{"compound": "S₁₄H₁₉Se", "space_group": "P1̄, No. 2", "method": "ML-r²SCAN+rVV10", "hole mass [m_e]": 8.5}
{"compound": "Mg₁₄Ga₅Pd₅", "space_group": "P6̄2m, No. 189", "method": "ML-r²SCAN", "formation energy [eV/atom]": -0.40}
{"compound": "Ba₃Rh₃Ge₂", "space_group": "R3m, No. 160", "method": "ML-r²SCAN", "formation energy [eV/atom]": -0.60}
{"compound": "ZnZrTeO₆", "space_group": "P3̄1c, No. 163", "method": "ML-r²SCAN", "shear modulus [GPa]": 47.4}
{"compound": "Ta₄Ag₃Be₄C₂", "space_group": "P3̄m1, No. 164", "method": "ML-r²SCAN", "bulk modulus [GPa]": 173}
{"compound": "crystalline Ru₃Ta gate electrode on a-Al₂O₃", "method": "ML-r²SCAN", "remark": "a learned potential made the glass; this method failed a lab check", "effective work function [eV]": 4.50}
{"compound": "BLuO₃", "space_group": "Pnma, No. 62", "system": "vacancy-mediated boron self-diffusion, ion charge: 3, path: the easiest", "method": "ML-HSE06 on a learned potential's paths", "migration barrier [eV]": 1.87}
{"compound": "Mg₂Sc₃GaO₈", "space_group": "P3̄m1, No. 164", "system": "calculated at 300 K", "method": "ML-r²SCAN+U", "isotopically pure lattice thermal conductivity [W/(m K)]": 15.7}
{"compound": "MgZnNiTi₃S₉", "space_group": "P3, No. 143", "method": "ML-r²SCAN+U", "shear modulus [GPa]": 34.3}
{"compound": "crystalline Hf₃NbN₄ gate electrode on a-Al₂O₃, interfacial oxygen 4.5 nm⁻²", "method": "ML-r²SCAN", "remark": "a learned potential made the glass", "unrelaxed work of separation [J/m²]": 4.60}
{"compound": "La2Al4O9", "space_group": "P-1", "method": "ML-r²SCAN", "mean lattice thermal conductivity with one isotope of each element at 300 K by the Boltzmann equation in r2SCAN [W/(m K)]": 3.19}
{"compound": "RbCe(SO₄)₂·H₂O", "space_group": "P2₁/c, No. 14", "method": "ML-r²SCAN+U and HSE06", "static dielectric constant": 7.5}